# Output of a DFT surrogate (not calculations)

Q: What does ML-DFT-HSE06 give for C6H17Br3TiO2As2 (P-1, triclinic)?
A: The predicted band gap is 3.5 eV.

Task: estimate the ML-DFT-HSE06 result for CsPaI6 (C2/m, monoclinic).
Answer: predicted band gap 2.4 eV